{"formula": "TiAl/3C-SiC(110) stack", "xc": "ML-r²SCAN", "interfacial energy per unit area (γ_int) [J/m2]": 1.66}